Approximate values: calculated results with some random noise added.

The table lists the approximate r2SCAN+rVV10 with HSE06 band edges conduction band offset Ec(Bi2SiO5) − Ec(SrBi2Ta2O9) for Cmc21 Bi2SiO5(100) on Cmc21 SrBi2Ta2O9(100) as about 0.24 eV.
The E_mig within the (0 0 1) plane for Sn migration by the vacancy mechanism in La2O3 (P-3m1, hexagonal, on La's site, paired with a vacancy of La, charge -2), according to approximate DFT-r2SCAN, is about 1.7 eV.
Using approximate DFT-r2SCAN, we find that the energy of the highest saddle point for an impurity jump for vacancy-assisted diffusion of substitutional aluminum on gallium sites in gallium arsenide (q=-3) is about 1.7 eV.
For an antimonene/BiClTe van der Waals heterostructure, approximate r2SCAN+rVV10 with HSE06 band edges gives the conduction band offset Ec(antimonene) − Ec(BiClTe) as about 1.1 eV.
As for a tin–antimony defect pair (Sn(Si)–Sb(Si)) in silicon, the E_bind for neutral defects (isolated defects minus complex) with approximate DFT-HSE06 comes out at -0.22 eV.
In the case of vacancy-assisted diffusion of substitutional phosphorus on arsenic sites in aluminum arsenide (q=+1) (remark: The lowest form's or the saddle's largest moves, in the smaller cell and then in HSE06, add up to over 0.8 Å, so HSE06's value is less sure), the 3D migration barrier from approximate DFT-HSE06 is about 2.71 eV.
Method: approximate DFT-r2SCAN; property: 3D migration barrier; structure: magnesium hopping between interstitial positions in 3C-silicon carbide (q=+2); value: 3.06 eV.
The table lists the approximate r2SCAN+rVV10 with HSE06 band edges conduction band offset Ec(WTe2) − Ec(Mo0.25W0.75Se2) for a WTe2/Mo0.25W0.75Se2 van der Waals heterostructure as 0.0 eV.
The approximate r2SCAN+rVV10 with HSE06 band edges number for the conduction band offset Ec(SiO2) − Ec(InGaN2) of the SiO2(001) (P41212)/InGaN2(010) [wurtzite (10-10)] heterointerface is about 2.71 eV.
Property: metastable trap level Et − Ev (+/0); system: a sulfur–beryllium defect pair (S(O)–Be(Ga)) in beta-gallium(III) oxide; approximate DFT-r2SCAN value: 1.3 eV.
[approximate DFT-r2SCAN] The solute segregation energy at the strongest trapping site for Ir-doped W at 600 K is about -2.2 eV.
With the approximate DFT-r2SCAN functional, the segregation energy per point defect for a Σ = 19 (331) boundary in rhodium with sulfur occupying interstice 1 and nitrogen substituting for the large-volume boundary atom works out to -1.29 eV.
The approximate DFT-r2SCAN value of the diffusional activation energy for Sn migration by the vacancy mechanism in W (Im-3m, bcc, on W's site, paired with a vacancy of W) is 5.25 eV.
Within the approximate HSE06 with spin–orbit coupling approximation, the change in electron Schottky barrier height for the As-doped a-Ti0.50Si0.50/Si contact (wide sample 1, dopant on Si site 4 in plane 1, coordination: 3 Ti + 3 Si) takes the value 0.0 eV.
For the TiS3(001)/WS2(0001) heterointerface, approximate r2SCAN+rVV10 with HSE06 band edges gives the valence band offset Ev(TiS3) − Ev(WS2) as about -0.50 eV.
If approximate r2SCAN+rVV10 with HSE06 band edges is used for a BiOCl/HfSe3 van der Waals heterostructure (remark: this method failed a lab check: barrier for holes), the resulting valence band offset Ev(HfSe3) − Ev(BiOCl) is about 2.32 eV.
Based on approximate r2SCAN+rVV10 with HSE06 band edges, the valence band offset Ev(InF3) − Ev(SiO2) for the InF3(0001)/SiO2(101) (P41212) heterointerface is estimated at about -2.32 eV.
The approximate LDA (Quantum ESPRESSO, on a learned potential's structure, mesh ang: 32) prediction for the segregation energy per point defect of a (10-11) grain boundary in Ru with S for its roomy atom is about -0.25 eV.
